Machine-learned estimates follow: all values approximate what the named method would give, and none is a calculation or measurement. Some random noise has been added.

In this work, the interstitial trapping energy for Si containing a single Pd interstitial attached to a single As2V defect (remark: all defects neutral) at the surrogate HSE06 level is about 3.1 eV.
The complex binding energy (sum of the two neutral formation energies minus that of the neutral pair) obtained with surrogate HSE06 for a complex of a single Ag atom replacing Si and interstitial Zn at nearest-neighbour separation in Si2N2O is 7.4 eV.
Property: minimum segregation energy (interface minus semiconductor interior, at the most favourable site); system: CaGe (CrB type) on Si(001) with an interstitial C atom at the interface (remark: an idealized interface); surrogate r2SCAN value: about -1.75 eV.
Note on the 1NN complex of the Ag_Be substitutional defect with one Zn atom in place of a host Be atom in wurtzite BeO: binding energy (cost of moving the two defects far apart, all species neutral) with surrogate HSE06 is 0.78 eV.
The short answer is that the surrogate r2SCAN+rVV10 relaxed separation work for Cr(110) bonded to VN(110) (rock salt structure) with Zr at a dose of 4.2e14 cm^-2 in between (remark: this method has passed no lab check, and failed one on pairs that react) is 2.4 J/m2.
As for Si containing one N atom in an interstitial position and one O atom in an interstitial position as nearest neighbours, the binding energy (energy released when two neutral defects form a neutral pair) with surrogate HSE06 comes out at about 0.9 eV.
The surrogate r2SCAN data give the segregation energy (negative when the best interface site is more stable than a site inside the semiconductor) for vanadium at an interstitial site at an interface site in the Au/Si(111) stack (remark: an idealized interface) as -1.0 eV.
Modelling Ca substituting for Sc adjacent to Au substituting for Sc in Sc2O3 with surrogate HSE06, one finds that the pair binding energy (neutral charge states, negative if unbound) is 0.7 eV.
Applied to an overlayer of Cu(111) on Pd2Si(10-11) (Fe2P structure) with 9.4 atoms/nm² of Al at the buried interface (remark: not checked against measurements), surrogate r2SCAN gives the relaxed work of adhesion as 2.6 J/m².
The surrogate HSE06 number for the complex binding energy (sum of the two neutral formation energies minus that of the neutral pair) of a pair of adjacent defects in rutile TiO2 comprising one Sr atom in place of a host Ti atom and a single F atom replacing O is 4.2 eV.
For Au(111) on Sr-ended orthorhombic perovskite-type SrHfO3(101) with a sheet density of 1.2e15 O atoms per cm² trapped beneath the film (remark: this method failed a lab check: a work of adhesion's change between two substrates), the surrogate r2SCAN+rVV10 work of separation is about 1.3 J/m2.
Using surrogate HSE06, we find that the pair stabilization energy (energy saved by combining two neutral defects into a neutral complex) for a vacancy on the O sublattice next to a single Ta interstitial in monoclinic ZrO2 is 1.2 eV.
In the case of N occupying one Ge site as a nearest neighbour of a single Zr interstitial in SiGe (F-43m) (remark: all defects neutral), the pairwise binding energy from surrogate HSE06 is 2.4 eV.
The value we adopt for the surrogate r2SCAN solute segregation energy (energy with the dopant at its preferred interface site less that with it in the semiconductor) of Zn on the Si sublattice at the interface of Si(110) with an overlayer of ScGa3 (relaxed from COD 1523115) (remark: an idealized interface) is about -2.4 eV.
Result for a layer of RuAl(110) on a substrate of MgAl2O4(001) (spinel structure) with H at a coverage of 0.15 ML sandwiched between them (remark: not checked against measurements), surrogate r2SCAN level, relaxed separation work: 0.5 J/m2.
